Compound & Space group & System & Theory & Remark & Result \\
\hline
Pb4CrIn11Te16 & P-3m1 & (10-18) surface & ML-r2SCAN+rVV10 & - & surface energy σ 0.45 J m⁻² \\
LiHgPO3Br(OH) bilayer & - & - & ML-r2SCAN+rVV10 & this method failed a lab check & work of separation W_sep 0.360 J m⁻² \\
La2O2(CN2) & Cmce & - & ML-r²SCAN & - & electronic dielectric permittivity εel (r2SCAN meta-GGA) 4.12 \\
LaAlO3 & Pnma & Mg on La's site, in the growth that favours it most & ML-r2SCAN with HSE06 band edges & further charges may be stable & midgap formation energy 0.98 eV \\
amorphous Si-Al-Ba-O-N (cation ratio Si:Al:Ba = 82:10:8, N/(N+O) = 0.73) & - & - & ML-r2SCAN+rVV10 & a learned potential made the glass & elastic modulus (E) 171 GPa \\
amorphous C91B3N6 at 3.233 g/cm³ & - & - & ML-r2SCAN+rVV10 & a learned potential made the glass & formation energy per atom 0.54 eV atom⁻¹ \\
amorphous LaAlSiOx (La:Al:Si = 46:35:19) & - & - & ML-r²SCAN & a learned potential made the glass & static relative permittivity 15.0 \\
(10-1) CuMn(SO4)2 surface & P2_1/m & from the bulk band edges & ML-HSE & - & ionisation energy 8.70 eV \\
ThNBr & P4/nmm & holmium on the thorium site & ML-HSE & further charges may be stable; 4f levels left out & transition level ε(+/0) measured from the VBM 0.41 eV \\
NiIn3Sn & C2/m & - & ML-r²SCAN & - & bulk modulus B0 61 GPa \\
RhAs bilayer & - & - & ML-r2SCAN+rVV10 & this method failed a lab check & work of separation W_sep 0.542 J m⁻² \\
monolayer α-In2Se3 (octahedral In down) on Pt3Sn(111) & - & - & ML-r2SCAN+rVV10 & - & rigid work of separation 1.09 J m⁻² \\
amorphous Ga0.5Ta0.5O1.45N0.36 on monolayer MoS2 & - & - & ML-r2SCAN with hybrid band edges & a learned potential made the glass; this method failed a lab check & conduction band offset (Ga0.5Ta0.5O1.45N0.36 minus MoS2) 1.15 eV \\
(001) CuMoO3F2 surface & P2_1/m & from the bulk band edges & ML-r²SCAN & - & ionisation energy 8.21 eV \\
Ag(001)/AlN(10−10) interface & - & - & ML-r2SCAN+rVV10 with HSE06 band edges & - & φBn 3.14 eV \\
amorphous Si70K24B6 oxide & - & - & ML-r²SCAN & a learned potential made the glass & static relative permittivity 5.16 \\